At the ML-r2SCAN+rVV10 level, Cs2Mg(SCN)4·2H2O (C2/c) shows a me* of 1.96 m0.

According to ML-r2SCAN+U, CdAuF6 (R-3) has a me* of 6.1 m0.